Output of a DFT surrogate for materials that may not exist

At the ML-r2SCAN with HSE06 band edges level, barium on the zirconium site in Ba₂₄Zr₅MoO₃₆ (P-3) (at the chemical potential limit most favorable to the defect) (remark: further charges may be stable) shows a defect formation energy at mid-gap of 1.61 eV.